ML-r2SCAN+rVV10 gives amorphous Ti69Si31 oxide (remark: a learned potential made the glass) a Young's modulus of elasticity of 91 GPa. ML-r2SCAN+rVV10 predicts that amorphous B85C15 at 2.895 g/cm³ (remark: a learned potential made the glass) has a Young's modulus of elasticity of 533 GPa. ML-r2SCAN+rVV10 predicts that a-BaSnTeSe (atomic ratio Ba:Sn:Te:Se = 15:7:50:28) (remark: a learned potential made the glass) has a Young's modulus of elasticity of 22 GPa. ML-r²SCAN gives WZnB amorphous alloy (atomic ratio W:Zn:B = 61:13:26) (remark: a learned potential made the glass; the modulus is about 15% above a fully relaxed glass's) a Young's modulus of elasticity of 245 GPa.